Estimated by a model fitted to DFT

F-43m BP(100) on F-43m SiC(110)
functional: surrogate r2SCAN+rVV10
W_sep: 3.78 J m⁻²

KI (110) covered by CuFeO2 (01-12)
functional: surrogate r2SCAN+rVV10
W_sep: 0.38 J m⁻²

YSi (010) covered by Mo2C (010)
functional: surrogate r2SCAN+rVV10
W_sep: 2.77 J m⁻²

TmTl (110) covered by Ga (111)
functional: surrogate r2SCAN+rVV10
W_sep: 1.94 J m⁻²

YF3 (101) covered by YOF (01-12)
functional: surrogate r2SCAN+rVV10
W_sep: 1.2 J m⁻²

Fd-3m Ti2C(100) on I4/mmm Hf3Te2(001)
functional: surrogate r2SCAN+rVV10
W_sep: 1.08 J m⁻²

Cu3Sn (100) covered by W5Si3 (110)
functional: surrogate r2SCAN+rVV10
W_sep: 3.33 J m⁻²

In2Ge2O7 (010) covered by Bi2Te2Se (0001)
functional: surrogate r2SCAN+rVV10
W_sep: 0.44 J m⁻²

Nb-terminated NbB2 (0001)/Cu (001) interface
functional: surrogate r2SCAN+rVV10
remark: this method has passed no lab check, and failed one on pairs that react
W_sep: 4.55 J m⁻²

PtGe (001) covered by Ta (110)
functional: surrogate r2SCAN+rVV10
W_sep: 3.86 J m⁻²

cubic PbTiO3 (100) covered by tetragonal YSi2 (001)
functional: surrogate r2SCAN+rVV10
remark: this method failed a lab check: work of separation
W_sep: 1.5 J m⁻²

Pmmn RuB2(001) on P-3m1 CaMg2Sb2(10-11)
functional: surrogate r2SCAN+rVV10
remark: this method failed a lab check: work of separation
W_sep: 2 J m⁻²

Pt (110) covered by FePt (001)
functional: surrogate r2SCAN+rVV10
W_sep: 5.67 J m⁻²

I4/mmm Ba4Sb2O(001) on Fd-3m Si(110)
functional: surrogate r2SCAN+rVV10
W_sep: 0.97 J m⁻²

NbGe2 (10-10) covered by Co2MnGe (111)
functional: surrogate r2SCAN+rVV10
W_sep: 4.08 J m⁻²

Sr-terminated SrVO3 (001)/Ca (111) interface
functional: surrogate r2SCAN+rVV10
remark: this method has passed no lab check, and failed one on pairs that react
W_sep: 0.77 J m⁻²

P63/mcm Sc5Si3(0001) on P63/mmc NiSb(10-10)
functional: surrogate r2SCAN+rVV10
W_sep: 2.34 J m⁻²

Ca2ZnN2 (001) covered by Na (100)
functional: surrogate r2SCAN+rVV10
remark: this method failed a lab check: work of separation
W_sep: 0.54 J m⁻²

rhombohedral LaAlO3 (0001) covered by Y2C (0001)
functional: surrogate r2SCAN+rVV10
remark: this method failed a lab check: work of separation
W_sep: 1.31 J m⁻²

SrZn2P2 (0001) covered by Au (100)
functional: surrogate r2SCAN+rVV10
remark: this method failed a lab check: work of separation
W_sep: 1.51 J m⁻²

Bi2O2Se (103) covered by In (001)
functional: surrogate r2SCAN+rVV10
remark: this method failed a lab check: work of separation
W_sep: 0.67 J m⁻²

B (01-12) covered by ferroelectric orthorhombic ZrO2 (100)
functional: surrogate r2SCAN+rVV10
W_sep: 2.88 J m⁻²

P63/mcm Sc5Si3(10-10) on Pm-3m KMgF3(110)
functional: surrogate r2SCAN+rVV10
remark: this method failed a lab check: work of separation
W_sep: 1.32 J m⁻²

SrTiO3 (110) covered by AlGaAs2 (112) [zincblende (110)]
functional: surrogate r2SCAN+rVV10
W_sep: 1.45 J m⁻²

Re (0001) covered by Ti2InN (10-10)
functional: surrogate r2SCAN+rVV10
W_sep: 2.42 J m⁻²

Sc4C3 (110) covered by GdNbO4 (010)
functional: surrogate r2SCAN+rVV10
W_sep: 1.69 J m⁻²

Nb3Te (110) covered by SmRh (100)
functional: surrogate r2SCAN+rVV10
W_sep: 4.54 J m⁻²

Hf3Te2 (001) covered by TmTl (111)
functional: surrogate r2SCAN+rVV10
W_sep: 1.04 J m⁻²

P63/mmc ZrNi3(10-10) on Fm-3m Th(100)
functional: surrogate r2SCAN+rVV10
W_sep: 3.73 J m⁻²

BaO (100) covered by Pb2ZrTiO6 (100) [perovskite (110)]
functional: surrogate r2SCAN+rVV10
W_sep: 0.96 J m⁻²

P-3m1 MgAl2C2(0001) on P3221 CaIr2P2(0001)
functional: surrogate r2SCAN+rVV10
W_sep: 1.85 J m⁻²

VNi3 (001) covered by CuS2 (100)
functional: surrogate r2SCAN+rVV10
W_sep: 3.85 J m⁻²